{"compound": "monoclinic Ba5SrO6", "space_group": "#12", "system": "point defect La_{Ba}", "method": "ML-DFT-HSE06", "remark": "further charges may be stable", "transition level ε(0/+1) measured from the VBM [eV]": 3.52}
{"compound": "orthorhombic InVO4", "system": "point defect Mg_{In}", "method": "ML-DFT-HSE06", "remark": "further charges may be stable", "transition level ε(0/+1) measured from the VBM [eV]": 0.48}
{"compound": "cubic Sr2NF", "space_group": "#227", "system": "point defect S_{N}", "method": "ML-r2SCAN with HSE06 band edges", "remark": "further charges may be stable", "transition level ε(0/+1) measured from the VBM [eV]": 2.35}
{"compound": "RbLiMoO4", "space_group": "Cc", "system": "interstitial H", "method": "ML-DFT-HSE06", "remark": "further charges may be stable", "transition level ε(0/+1) measured from the VBM [eV]": 4.13}